Hg5La6Pt (Cmmm) | ML-r²SCAN | optical absorption per unit volume of a small spherical particle in water between 700 and 1350 nm 5.84 μm²/μm³
Co2Pt3W2 (Cmmm) | ML-r²SCAN | reflectivity at 550 nm 62.7 %